Estimates, from a fitted model

As discussed, the ML-estimated Young's modulus of Ti0.9W0.1C is 470 GPa.

The ML-estimated Young's modulus of CaMg1.54Zn0.46N2 is 203 gigapascals (room temperature).